crystal, symmetry, method, remark, result
AlAgSiS4, I-4, ML-DFT-r2SCAN, -, absolute value of the hydrostatic piezoelectric modulus dh 0.02 pC/N
ZnMg2F6, P-3m1, ML-DFT-r2SCAN, -, density ρ 3.79 g/cm3
Pd(111) on top of tetragonal zirconia-structured HfO2(001), -, ML-r2SCAN+rVV10, this method failed a lab check, work of adhesion Wad (at most 2γ_metal) 1.23 J m⁻²
Sc15Ga3Ni2Sn6, R-3m, ML-DFT-r2SCAN, -, average interband ε₂ between 800 and 2500 nm 31.0